Q: What does ML-r2SCAN with HSE06 band edges give for YPd3 on AlGaSb2(001) (remark: this method failed a lab check)?
A: The electron barrier is 0.4 eV.

Task: estimate the ML-r2SCAN with HSE06 band edges result for a TiRe/O-terminated diamond(001) Schottky contact (remark: this method failed a lab check).
Answer: electron barrier 3.7 eV

Q: What does ML-r2SCAN with HSE06 band edges give for Au5Sn on GaN(000-1) (remark: this method failed a lab check)?
A: The electron barrier is 1.5 eV.

Task: estimate the ML-r2SCAN with HSE06 band edges result for a Zr2Rh/O-terminated diamond(110) Schottky contact (remark: this method failed a lab check).
Answer: electron barrier 3.4 eV

Task: estimate the ML-r2SCAN with HSE06 band edges result for an ErAu2/Si(001) Schottky contact, with Ir segregation (remark: this method failed a lab check; 4f levels left out).
Answer: electron barrier 0.3 eV

Q: What does ML-r2SCAN with HSE06 band edges give for a NbPt2/CdTe(110) Schottky contact (remark: this method failed a lab check)?
A: The electron barrier is 0.1 eV.

Task: estimate the ML-r2SCAN with HSE06 band edges result for a Zr5Pb3/Si(110) Schottky contact (remark: this method failed a lab check).
Answer: electron barrier 0.3 eV

Q: What does ML-r2SCAN with HSE06 band edges give for a K/H-terminated diamond(110) Schottky contact (remark: this method failed a lab check)?
A: The electron barrier is 3.8 eV.